These calculated values have been blurred a little, so none is exact

* o-HfO2 (Pca21), Sc on the Hf sublattice directly beside the F_O substitutional defect: approximate HSE06 binding energy of the pair in charge state 0 0.45 eV